# Values estimated by a neural network (not simulated directly)

[ML-r2SCAN+U] SrNb2Cr2Ge2O14 in P21/m: elastic constant (C33) = 197 GPa
[ML-r2SCAN meta-GGA] Sr3LaAu4 in P4/mmm: elastic constant (C33) = 77 GPa
[ML-r2SCAN meta-GGA] Ti2Al7Cr7P8 in C2: elastic constant (C33) = 251 GPa
[ML-r2SCAN meta-GGA] Zr5In6Sn4 in Pmm2: elastic constant (C33) = 157 GPa
[ML-r2SCAN meta-GGA] YPdAu4 in R3m: elastic constant (C33) = 202 GPa
[ML-r2SCAN meta-GGA] Ta2Co3Ir3 in Pmmm: elastic constant (C33) = 401 GPa
[ML-r2SCAN+rVV10 and r2SCAN] Ag2ScTlSe4 in I-4: elastic constant (C33) = 54 GPa
[ML-r2SCAN meta-GGA] YAl2Zn12Ru in Pmc2_1: elastic constant (C33) = 165 GPa
[ML-r2SCAN meta-GGA] CaMg8Zn5NiAu6 in P6/mmm: elastic constant (C33) = 114 GPa
[ML-r2SCAN+U and HSE06] Sr2FeIn3O8 in P2_1: elastic constant (C33) = 158 GPa
[ML-r2SCAN meta-GGA] Ti3OsB4 in Amm2: elastic constant (C33) = 505 GPa
[ML-r2SCAN meta-GGA] Pd2RuSe2 in Ibam: elastic constant (C33) = 205 GPa